Approximate values from a learned model:

orthorhombic C₂CoPt [Pmm2, #25]; ML-r²SCAN; luminous transmittance of a 10 nm thick film 24.5 %
Sc3Ti10Mn23Cr12Ir2 [I-4]; ML-r²SCAN; luminous transmittance of a 10 nm thick film 20.3 %
La6Co13Al4 [Im-3m]; ML-r²SCAN; luminous transmittance of a 10 nm thick film 21.7 %
tetragonal AlAg₂Ga [P4/mmm, #123]; ML-r²SCAN; luminous transmittance of a 10 nm thick film 17.3 %
cubic ZrSi₄Pt [F4̄3m, #216]; ML-r²SCAN; luminous transmittance of a 10 nm thick film 18.7 %
tetragonal MoRhPdPt [P4mm, #99]; ML-r²SCAN; luminous transmittance of a 10 nm thick film 12.1 %
monoclinic Pd₂Ge₅Au₂ [C2/m, #12]; ML-r²SCAN; luminous transmittance of a 10 nm thick film 17.7 %
orthorhombic Au₃Zn [Cmmm, #65]; ML-r²SCAN; luminous transmittance of a 10 nm thick film 42.0 %
Ba5PdIn2 [I4/mmm]; ML-r²SCAN; luminous transmittance of a 10 nm thick film 41.8 %
tetragonal Cr₄AgGe₂Mo [P4₂/mmc, #131]; ML-r²SCAN; luminous transmittance of a 10 nm thick film 19.5 %
cubic La₆Ru₂₃Ge [Fm3̄m, #225]; ML-r²SCAN; luminous transmittance of a 10 nm thick film 15.6 %
monoclinic ScIr₃Zr₂ [C2/m, #12]; ML-r²SCAN; luminous transmittance of a 10 nm thick film 22.6 %
Sb3Pt2ZnIn3 [P-62m]; ML-r²SCAN; luminous transmittance of a 10 nm thick film 17.0 %
monoclinic Cu₃AuGe₄ [Pm, #6]; ML-r²SCAN; luminous transmittance of a 10 nm thick film 16.9 %
Ca5CdSnPt9O13 [P3m1]; ML-r²SCAN; luminous transmittance of a 10 nm thick film 57.0 %
tetragonal TiTa₂Zn [P4/mmm, #123]; ML-r²SCAN; luminous transmittance of a 10 nm thick film 21.7 %